Please note that all values here are machine-learned estimates of the indicated method's results, not actual calculations or measurements. Some random noise has been added.

The value we adopt for the estimated r2SCAN+rVV10 relaxed separation energy per unit area of Ga(010) on WSi2(101) (molybdenum disilicide structure) with S at 3.7 atoms per nm² between them (remark: this method has passed no lab check, and failed one on pairs that react) is 1.65 J/m2.
For the interface between Cr(110) and fluorite-type SrF2(111) containing 12.2 atoms/nm² of S (remark: this method failed a lab check: a work of adhesion's change between two substrates), the relaxed work of separation (impurity left on the energetically preferred surface) expected from estimated r2SCAN+rVV10 is 0.5 J/m².
System: Sn(100) bonded to Mo2N(100) (anti-anatase structure) with 2.0e14 Mg atoms per square centimetre in between (remark: this method has passed no lab check, and failed one on pairs that react); functional: estimated r2SCAN+rVV10; separation energy per unit area (after relaxation, impurity kept on the side that minimizes the energy): 2.3 J/m2.
The estimated r2SCAN+rVV10 result for the relaxed separation work (lower of the values for leaving the impurity on the film or on the substrate) of tetragonal zirconia-type HfO2(101) covered first with H at a coverage of 0.71 ML and then with Pt(111) (remark: this method failed a lab check: a work of adhesion's change between two substrates) is about 0.47 J/m².
Estimated work of separation for the Os(0001)/ZnO(10-10) (wurtzite structure) interface after the addition of 9.9e14 O atoms per square centimetre (remark: not checked against measurements) (estimated r2SCAN): 0.26 J/m².
Result for Rh(111) on OsO2(101) (rutile structure) with a sheet density of 8.2e14 Cl atoms per cm² between them (remark: not checked against measurements), estimated r2SCAN level, interfacial work of separation (both surfaces relaxed, impurity retained by the one that binds it more strongly): 0.81 J/m².
Question: For the Pt(001)-on-Re-ended rhenium diboride-type ReB2(0001) interface carrying 8.0e14 B atoms per square centimetre (remark: not checked against measurements), what is the work of adhesion (energy per area to part the interface into relaxed surfaces, leaving the impurity where the energy is lower) in estimated r2SCAN? Answer: 4.6 J/m2.
In this work, the relaxed film-substrate work of separation for the interface between Zn(0001) and W-ended WC(0001) (tungsten carbide structure) containing 11.7 B atoms per square nanometre (remark: not checked against measurements) at the estimated r2SCAN level is 1.16 J/m².
